Output of a DFT surrogate for materials that may not exist

Calculations on As$_2$Hg$_3$Ga$_2$S$_2$Cl$_6$ in No. 15 with ML-HSEsol yield a predicted bandgap energy of 3.12 eV.